Surrogate-model predictions

* monoclinic HfO2 (P21/c), interstitial Cr complexed with a native O interstitial: ML-estimated HSE06 binding energy (positive if they attract) (Cr_i(-1) + O_i(-2) → Cr_i–O_i(-3)) -0.03 eV